EuCaGe₂N₄ [I-4] / ML-r2SCAN / energy separation to the next valence band of the same spin 0.000 eV
RuRbCl₆ [C2/m] / ML-r2SCAN+rVV10 / energy separation to the next valence band of the same spin 0.040 eV